ML estimates:

Task: estimate the ML-DFT-r2SCAN result for a-AlTaSiOx (Al:Ta:Si = 67:21:12) (remark: a learned potential made the glass).
Answer: εs 9.5